# Machine-learning estimates

- InP0.6875As0.3125/Al0.5Ga0.5As0.375Sb0.625 heterojunction, pseudomorphic on InP(001): ML-HSE06 with spin–orbit coupling (remark: this method failed a lab check) band offset VBM(InAs0.3125P0.6875) − VBM(Al0.5Ga0.5As0.375Sb0.625) -0.6 eV
- In0.9375Al0.0625As0.625P0.375/In0.1875Al0.8125As0.8125P0.1875 on InP(001): ML-HSE06 with spin–orbit coupling (remark: this method failed a lab check) band offset VBM(In0.9375Al0.0625As0.625P0.375) − VBM(In0.1875Al0.8125As0.8125P0.1875) 0.3 eV
- GaSb0.75As0.25/Al0.375In0.625As heterojunction, pseudomorphic on InP(001): ML-HSE06 with spin–orbit coupling (remark: this method failed a lab check) band offset VBM(GaAs0.25Sb0.75) − VBM(In0.625Al0.375As) 0.8 eV
- In0.875Ga0.125As0.8125P0.1875/AlAs0.125P0.875 on GaAs(001): ML-HSE06 with spin–orbit coupling (remark: this method failed a lab check) band offset VBM(In0.875Ga0.125As0.8125P0.1875) − VBM(AlAs0.125P0.875) 1.0 eV
- GaSb0.125As0.875/In0.25Al0.75As0.875Sb0.125 heterojunction, pseudomorphic on GaAs(001): ML-HSE06 with spin–orbit coupling (remark: this method failed a lab check) band offset VBM(GaAs0.875Sb0.125) − VBM(In0.25Al0.75As0.875Sb0.125) 0.3 eV
- In0.9375Ga0.0625As0.5625Sb0.4375/In0.3125Al0.4375Ga0.25As0.3125P0.6875 heterojunction, pseudomorphic on InP0.875Sb0.125(001): ML-HSE06 with spin–orbit coupling (remark: this method failed a lab check) band offset VBM(In0.9375Ga0.0625As0.5625Sb0.4375) − VBM(In0.3125Al0.4375Ga0.25As0.3125P0.6875) 0.8 eV
- GaAs/Ga0.9375In0.0625As heterojunction, pseudomorphic on GaAs(001): ML-HSE06 with spin–orbit coupling (remark: this method failed a lab check) band offset VBM(GaAs) − VBM(In0.0625Ga0.9375As) 0.0 eV
- Al0.9375Ga0.0625As0.5P0.5/ZnS0.5Se0.25Te0.25 heterojunction, pseudomorphic on GaAs0.125P0.875(001): ML-HSE06 with spin–orbit coupling (remark: this method failed a lab check) band offset VBM(Al0.9375Ga0.0625As0.5P0.5) − VBM(ZnS0.5Se0.25Te0.25) -0.1 eV
- MgS0.5Se0.5/Zn0.6875Cd0.1875Mg0.125Se on InP(001): ML-HSE06 with spin–orbit coupling (remark: this method failed a lab check) band offset VBM(MgS0.5Se0.5) − VBM(Zn0.6875Cd0.1875Mg0.125Se) -1.0 eV
- Cd0.75Zn0.25Se/ZnTe0.5Se0.5 heterojunction, pseudomorphic on In0.375Al0.625As(001): ML-HSE06 with spin–orbit coupling (remark: this method failed a lab check) band offset VBM(Zn0.25Cd0.75Se) − VBM(ZnSe0.5Te0.5) -0.5 eV
- InP0.375As0.625/Ga0.25In0.75As heterojunction, pseudomorphic on GaAs(001): ML-HSE06 with spin–orbit coupling (remark: this method failed a lab check) band offset VBM(InAs0.625P0.375) − VBM(In0.75Ga0.25As) -0.1 eV
- GaN/In0.125Al0.3125Ga0.5625N on Al0.4375Ga0.5625N(10−10): ML-HSE06 with spin–orbit coupling (remark: this method failed a lab check) band offset VBM(GaN) − VBM(In0.125Al0.3125Ga0.5625N) 0.1 eV
- In0.125Ga0.875As0.6875P0.3125/AlAs on In0.6875Al0.3125Sb(110): ML-HSE06 with spin–orbit coupling (remark: this method failed a lab check) band offset VBM(In0.125Ga0.875As0.6875P0.3125) − VBM(AlAs) 0.4 eV
- Ge0.9375Si0.0625/Ge heterojunction, pseudomorphic on Zn0.6875Cd0.3125S(001): ML-HSE06 with spin–orbit coupling (remark: this method failed a lab check) band offset VBM(Si0.0625Ge0.9375) − VBM(Ge) -0.1 eV
- Al0.125Ga0.875N/In0.375Ga0.625N on GaN(0001): ML-HSE06 with spin–orbit coupling (remark: this method failed a lab check) band offset VBM(Al0.125Ga0.875N) − VBM(In0.375Ga0.625N) -0.5 eV
- Cd0.75Mg0.25Se/In0.8125Ga0.1875As0.625Sb0.375 on GaSb(001): ML-HSE06 with spin–orbit coupling (remark: this method failed a lab check) band offset VBM(Cd0.75Mg0.25Se) − VBM(In0.8125Ga0.1875As0.625Sb0.375) -1.3 eV
- Al0.5In0.5Sb/In0.0625Al0.4375Ga0.5As0.25Sb0.75 heterojunction, pseudomorphic on In0.25Al0.75Sb(001): ML-HSE06 with spin–orbit coupling (remark: this method failed a lab check) band offset VBM(In0.5Al0.5Sb) − VBM(In0.0625Al0.4375Ga0.5As0.25Sb0.75) 0.0 eV
- MgSe/In0.4375Al0.3125Ga0.25As0.0625Sb0.9375 heterojunction, pseudomorphic on GaAs(001): ML-HSE06 with spin–orbit coupling (remark: this method failed a lab check) band offset VBM(MgSe) − VBM(In0.4375Al0.3125Ga0.25As0.0625Sb0.9375) -2.5 eV
- In0.375Ga0.625As/MgSe on ZnTe(001): ML-HSE06 with spin–orbit coupling (remark: this method failed a lab check) band offset VBM(In0.375Ga0.625As) − VBM(MgSe) 1.8 eV
- In0.8125Al0.1875P/In0.125Al0.6875Ga0.1875Sb on InP0.5625Sb0.4375(001): ML-HSE06 with spin–orbit coupling (remark: this method failed a lab check) band offset VBM(In0.8125Al0.1875P) − VBM(In0.125Al0.6875Ga0.1875Sb) -0.5 eV
- GaN/Mg0.25Cd0.0625Zn0.6875O heterojunction, pseudomorphic on GaN(0001): ML-HSE06 with spin–orbit coupling (remark: this method failed a lab check) band offset VBM(GaN) − VBM(Mg0.25Cd0.0625Zn0.6875O) 0.1 eV
- GaAs0.0625Sb0.9375/GaSb on In0.75Al0.25As(001): ML-HSE06 with spin–orbit coupling (remark: this method failed a lab check) band offset VBM(GaAs0.0625Sb0.9375) − VBM(GaSb) -0.1 eV
- Zn0.5625Mg0.4375Te/Hg0.625Mg0.375Te on CdTe(001): ML-HSE06 with spin–orbit coupling (remark: this method failed a lab check) band offset VBM(Zn0.5625Mg0.4375Te) − VBM(Hg0.625Mg0.375Te) -0.3 eV
- In0.125Ga0.875As0.25P0.75/In0.4375Al0.1875Ga0.375P on GaP(001): ML-HSE06 with spin–orbit coupling (remark: this method failed a lab check) band offset VBM(In0.125Ga0.875As0.25P0.75) − VBM(In0.4375Al0.1875Ga0.375P) 0.2 eV
- Ge0.75Si0.25/Ge0.40625Si0.59375 heterojunction, pseudomorphic on AlAs0.875P0.125(110): ML-HSE06 with spin–orbit coupling (remark: this method failed a lab check) band offset VBM(Si0.25Ge0.75) − VBM(Si0.59375Ge0.40625) 0.2 eV
- Ga0.3125Al0.6875Sb/Hg0.6875Mg0.3125Se0.8125Te0.1875 heterojunction, pseudomorphic on In0.3125Al0.6875Sb(001): ML-HSE06 with spin–orbit coupling (remark: this method failed a lab check) band offset VBM(Al0.6875Ga0.3125Sb) − VBM(Hg0.6875Mg0.3125Se0.8125Te0.1875) 0.6 eV
- Ga0.875In0.125P/In0.25Al0.375Ga0.375P heterojunction, pseudomorphic on AlAs(110): ML-HSE06 with spin–orbit coupling (remark: this method failed a lab check) band offset VBM(In0.125Ga0.875P) − VBM(In0.25Al0.375Ga0.375P) 0.2 eV
- Ga0.1875In0.8125As/Ga0.5Al0.5Sb heterojunction, pseudomorphic on GaAs(001): ML-HSE06 with spin–orbit coupling (remark: this method failed a lab check) band offset VBM(In0.8125Ga0.1875As) − VBM(Al0.5Ga0.5Sb) -0.6 eV
- In0.9375Al0.0625As0.875Sb0.125/In0.375Al0.125Ga0.5As heterojunction, pseudomorphic on In0.875Al0.125As(001): ML-HSE06 with spin–orbit coupling (remark: this method failed a lab check) band offset VBM(In0.9375Al0.0625As0.875Sb0.125) − VBM(In0.375Al0.125Ga0.5As) 0.1 eV
- GaAs0.3125Sb0.6875/GaSb on AlSb(001): ML-HSE06 with spin–orbit coupling (remark: this method failed a lab check) band offset VBM(GaAs0.3125Sb0.6875) − VBM(GaSb) 0.0 eV
- Ge0.21875Si0.78125/Sn0.125Si0.875 heterojunction, pseudomorphic on Si0.5Ge0.5(001): ML-HSE06 with spin–orbit coupling (remark: this method failed a lab check) band offset VBM(Si0.78125Ge0.21875) − VBM(Si0.875Sn0.125) -0.1 eV
- In0.5625Al0.1875Ga0.25As0.5P0.5/In0.25Al0.3125Ga0.4375As heterojunction, pseudomorphic on In0.375Al0.625As(001): ML-HSE06 with spin–orbit coupling (remark: this method failed a lab check) band offset VBM(In0.5625Al0.1875Ga0.25As0.5P0.5) − VBM(In0.25Al0.3125Ga0.4375As) -0.2 eV